These calculated values have been blurred a little, so none is exact

Formula; Symmetry; System; Method; Result
4H-SiC; P63mc; Cl on C's site next to Si on C's site; approximate HSE06; transition level above valence band (+3/+2) 1.71 eV
α-Al2O3; R-3c; interstitial oxygen beside a Cl_O substitution; approximate HSE06; binding energy of the pair in charge state -1 1.61 eV